Surrogate-model predictions (not simulated directly).

- Y$_{5}$Sn$_{3}$Te (P$\bar{4}$c2, #116): ML-r²SCAN daylight transmittance of a 10 nm film 30.7 %